Every entry in this file is a machine-learned estimate of what the listed functional would return, not a calculated or measured result. Some random noise has been added.

With surrogate r2SCAN, the film-substrate work of separation (including relaxation, with the impurity remaining on the surface where it is more stable) for a film of Re(0001) on TaN-ended TaN(11-21) (ε-TaN type) with carbon at a dose of 7.6e14 cm^-2 at the interface (remark: not checked against measurements) is 3.0 J m⁻².
Surrogate HSE06 | a vacancy of O next to S on O's site in rutile TiO2 (P42/mnm) | pairing energy for neutral defects (isolated defects minus complex) | 0.75 eV
For the interface between Bi(0001) and niobium monoxide-structured NbO(110) containing manganese at a dose of 5.0e14 cm^-2 (remark: this method has passed no lab check, and failed one on pairs that react), we find the surrogate r2SCAN+rVV10 interfacial work of separation (both surfaces relaxed, impurity retained by the one that binds it more strongly) to be 2.1 J m⁻².
When a defect pair of a substitutional Ba dopant and an O interstitial defect in diamond cubic Si (Fd-3m, cubic) is treated with surrogate HSE06, the binding energy (positive if they attract) (between neutral defects) is 1.1 eV.
If surrogate r2SCAN is used for hydrogen at an interstitial site where RhGe (MnP type) meets Ge(100) (remark: an idealized interface), the resulting energy of segregation (dopant at the optimal interface site minus dopant in the semiconductor) is about -1.9 eV.
Q: What is the surrogate r2SCAN film-substrate work of separation (including relaxation, with the impurity remaining on the surface where it is more stable) for rhombohedral perovskite-structured LaAlO3(10-14) covered first with a sheet density of 3.7e14 carbon atoms per cm² and then with W(110) (remark: not checked against measurements)? A: about 1.4 J m⁻².
For a system consisting of the (Hf_i–Co_Ti) defect complex in anatase (O2Ti), the surrogate HSE06 binding energy of the complex (neutral pair from neutral constituents, energy cost of separating the pair) is 4.61 eV.
Result for tungsten at an interstitial site trapped by a vacancy with four B on neighbouring lattice sites in diamond cubic Si (Fd-3m), surrogate HSE06 level, interstitial trapping energy (energy before capture minus energy after, neutral charge states throughout): 3.8 eV.
For the Cd(0001)/MnP-structured NiGe(111) junction incorporating hydrogen at a dose of 1.1e15 cm^-2 (remark: this method has passed no lab check, and failed one on pairs that react), we find the surrogate r2SCAN+rVV10 relaxed work of separation (cost per unit area of detaching the film, with the impurity on the more favourable face) to be 0.6 J m⁻².
With surrogate HSE06, the binding energy (positive if they attract) (between neutral defects) for the Cd_Si-H_Si associate in zinc blende SiGe (F-43m, an ordered alloy) is 1.16 eV.
Surrogate r2SCAN segregation energy (minimum dopant energy over interface sites minus its energy within the semiconductor) for an extra carbon atom between lattice sites located at the Si(110)/TaB boundary (remark: an idealized interface): -1.8 eV.
